Q: What does ML-r²SCAN give for BaSr2GeTeO7 (P-1, no. 2)?
A: The predicted band gap is 3.29 eV.

Q: What does ML-HSE06 give for Ti4Ge7TcF32 (Pm, no. 6)?
A: The predicted band gap is 2.96 eV.

Task: estimate the ML-r2SCAN+rVV10 result for ZnGeAs2(110) grown on BAs(110) (remark: this method failed a lab check).
Answer: work of separation 1.34 J/m²

Task: estimate the ML-r2SCAN with HSE06 band edges result for an Au3Cu/6H-SiC(0001) stack (remark: this method failed a lab check).
Answer: electron barrier 1.38 eV

Q: What does ML-HSE06 give for InBF4 (Pmn21, no. 31)?
A: The electronic permittivity is 2.40.

Task: estimate the ML-r2SCAN+rVV10 result for AgMg(110) on top of ZrC(001) (rock salt structure) (remark: this method failed a lab check).
Answer: work of separation 1.68 J/m²

Task: estimate the ML-r²SCAN result for the V_Ge^× defect in MgGeN2 (Pna21, no. 33) (germanium chemical potential at its upper limit).
Answer: defect formation energy 7.86 eV

Q: What does ML-r²SCAN give for Na3Ca3GaP4 (P63mc, no. 186)?
A: The mean electron mass is 0.39 electron masses.

Q: What does ML-r2SCAN+rVV10 with HSE06 band edges give for ML phosphorene/Sn(100) (remark: this method failed a lab check)?
A: The electron barrier is 0.45 eV.

Q: What does ML-r2SCAN+rVV10 give for Ag2CdSeBr2 (P2, no. 3)?
A: The mean electron mass is 0.226 electron masses.

Q: What does ML-r²SCAN give for GeSi2P4 (P-3m1, no. 164)?
A: The predicted band gap is 0.05 eV.

Task: estimate the ML-r2SCAN+rVV10 result for 2L-SnP2S6 (remark: this method failed a lab check).
Answer: work of separation 0.245 J/m²

Task: estimate the ML-r2SCAN with HSE06's shift result for aluminum silicon oxynitride glass (Al0.61Si0.39O1.071N0.416) (remark: a learned potential made the glass; this method failed a lab check).
Answer: predicted Tauc gap 5.27 eV

Task: estimate the ML-r²SCAN result for the (102) surface of Cs3O(NO2) (I4cm).
Answer: ionization potential 2.03 eV

Task: estimate the ML-r2SCAN+rVV10 with HSE06 band edges result for Au(001) on SnO2(101) (rutile structure).
Answer: electron barrier 0.11 eV

Q: What does ML-r²SCAN give for La8AuSn2 (C2/m, no. 12)?
A: The plasma frequency is 2.06 eV.

Task: estimate the ML-r²SCAN result for HfTiFe2Sb2 (P-4m2).
Answer: plasma frequency 2.21 eV

Task: estimate the ML-r²SCAN result for Ti3AlO (Pm-3m).
Answer: predicted band gap 0.00 eV

Q: What does ML-r²SCAN give for Ca4CN4 (C2/m, no. 12)?
A: The energy of formation is -0.98 eV per atom.

Task: estimate the ML-HSE06+SOC result for GaAs0.75P0.25/Al0.25Ga0.75As0.8125Sb0.1875 on GaAs(001) (remark: this method failed a lab check).
Answer: electron barrier from the first layer into the second 0.08 eV

Q: What does ML-HSE06 give for CsGaSe2 (I-4m2)?
A: The electronic permittivity is 5.01.

Q: What does ML-r2SCAN+rVV10 with HSE06 band edges give for P-3m1 Ta2C(01-11) on P63/mmc MgMoN2(10-10) (remark: this method failed a lab check)?
A: The electron barrier is 1.42 eV.

Q: What does ML-r2SCAN with HSE06 band edges give for a Nb3Ga/ZnTe(001) stack (remark: this method failed a lab check)?
A: The electron barrier is 1.37 eV.

Q: What does ML-r²SCAN give for a Tl3As2PS6(01-1) slab (P1, no. 1)?
A: The surface energy is 0.15 J/m².

Task: estimate the ML model of a dielectric-dependent hybrid+SOC result for Ca0.5Pb0.5Zr0.25Hf0.75O3/CaHf0.75Sn0.25O3 on La0.5Bi0.5Sc0.5Lu0.5O3(001) (remark: this method failed a lab check).
Answer: hole barrier from the first layer into the second 1.45 eV

Task: estimate the ML-r2SCAN+rVV10 result for C8H9F8N4NiAu (C2/c).
Answer: hole mass 5.7 m_e

Task: estimate the ML-r2SCAN+rVV10 with HSE06 band edges result for the Hf(10-10)/Si2N2O(110) contact (remark: this method failed a lab check).
Answer: electron barrier 3.22 eV

Task: estimate the ML-r²SCAN result for amorphous SiO2/HfO2 with an oxide layer of 75% Dy and 25% Ag (remark: a learned potential made the glass; this method failed a lab check; the HfO2 is largely crystalline).
Answer: threshold shift -0.685 V

Q: What does ML-r2SCAN+rVV10 give for an ordered BaTe0.25Se0.5S0.25(110) slab (Imma, no. 74)?
A: The surface energy is 0.48 J/m².

Task: estimate the ML-r2SCAN+rVV10 result for KLi2SbS4 (I-42m, no. 121).
Answer: hole mass 1.69 m_e

Q: What does ML-r²SCAN give for Cu2GaGe (P3m1, no. 156)?
A: The bulk modulus is 103 GPa.

Q: What does ML-r2SCAN with HSE06's shift give for hafnium tungsten zirconium oxynitride glass (Hf0.45W0.45Zr0.1O1.519N0.621) (remark: a learned potential made the glass; this method failed a lab check)?
A: The predicted Tauc gap is 3.28 eV.